Estimates, from a fitted model

For each compound: ML-estimated band gap energy [eV]; ML-estimated shear modulus [GPa]; ML-estimated formation enthalpy [eV/atom]
ScBa₃Se₄Cl | 2.67, 22.5, -2.32
La₄Al₀.₃Ga₀.₇ScS₉ | 2.40, 31.1, -2.19
Zn0.89Ni0.11O | 3.30, 45.5, -1.74
B₂Ba₀.₁₅Sr₁.₈₅Se₅ | 2.70, 14.6, -1.13
Cs2K2Cd3Se5 | 2.42, 11.1, -1.09
Bi₂BaO₄ | 3.00, 18.3, -1.80
Si₂AsH₈NO₄ (P2₁/c) | 4.89, 10.9, -1.12
Cs2.2K0.8Sb2I9 | 1.97, 6.1, -0.93
Ga4GeS7 | 3.22, 22.3, -0.84
Li₀.₅Se₃TeTl₁.₅ | 1.25, 10.2, -0.31
MnFeSe3O8 | 2.37, 26.0, -1.24
Al₅Hg₄CsTe₁₂ | 1.65, 13.8, -0.51
MgRbI₃ | 4.56, 7.2, -1.48
Ge₀.₉₆Sn₀.₀₄Te | 0.64, 19.6, -0.21
NdScSe3 | 1.24, 33.3, -2.05
La0.29Y0.71H3 | 2.32, 49.6, -0.62